Estimated by a model fitted to DFT

Calculations on the In_C-V_C pair with charge +3 in SiC (4H) with estimated HSE06 yield a migration energy of 5.65 eV.